Machine-learning estimates, not calculations

formula, system, functional, remark, (+2/+1) double donor level below the conduction band [eV]
α-quartz GeO2, Cu–Cr defect pair (Cu_i–Cr_i), surrogate hybrid DFT (HSE06), shallow levels aren't counted, 2.81